Estimates, from a fitted model

For each compound: ML-estimated lattice component of the thermal conductivity [W/(m K)]; ML-estimated enthalpy of formation ΔH_f [eV/atom]; ML-estimated Young modulus [GPa]
Ti2InNi2Sb = 6.9, -0.57, 160
LuSnPd = 3.46, -0.93, 130
Sr0.98Ru0.2Fe3.8Sb12.08 = 1.63, -0.20, 123
V0.87Co0.95Rh0.05Bi = 3.37, -0.04, 124
ScFe2Ge = 8.9, -0.44, 205
NaCo2 = 6.9, 0.16, 85
Ca2.17Y1.83Bi3 (No. 220) = 1.57, -0.98, 69
Si4Se9 = 3.97, -0.56, 18.3
MgBi2S4 (C2/m) = 1.46, -0.68, 51
Ca2BeSb2 = 2.02, -0.80, 65
Na2As3 (No. 69) = 0.96, -0.36, 33.5
Zr6VBi2 = 5.5, -0.42, 126
Ba6Sn5WO8 = 1.18, -2.14, 74
OsGa2.25Sn0.75 = 2.21, -0.24, 162
Tl5Se5Cl (No. 11) = 0.475, -0.40, 21.8
BaGa4Te7 = 0.87, -0.74, 42.1
Nd0.95Ca0.05Cu1.06As2 = 2.85, -0.89, 102
Dy2SI = 4.16, -1.76, 70
K1.92Li0.08Te (No. 14) = 1.05, -1.22, 18.6
SrZn2Bi2 = 1.77, -0.43, 42.3
Cs2CdGeTe4 = 0.429, -0.72, 19.4
EuBe2Sb2 = 6.6, -0.50, 82
La0.376Ru4Sb12.08Sr0.564 = 1.70, -0.34, 127
Ta0.81Co0.97Rh0.03Sb = 2.87, -0.32, 190
Sr11AlTe9 = 1.53, -1.65, 45.9
ErPtCa = 2.44, -0.91, 60
Ge2TeO (No. 160) = 1.71, -0.62, 36.6
Yb0.94Fe3.9Mn0.1Sb12.07 = 1.22, -0.19, 127
GeSb2S4 = 0.95, -0.31, 40.2
CoSi0.9Ge0.1 = 6.8, -0.46, 279
Gd0.09Y0.91PtMg (P-62m) = 2.59, -0.90, 78
Ba3GaSb3 (No. 14) = 0.79, -1.02, 45.4